Machine-learning estimates

When Re(0001) on VSi2(0001) (C40 structure) is calculated with ML-r²SCAN+rVV10 (remark: this method failed a lab check), the interface separation energy is 4.99 J/m².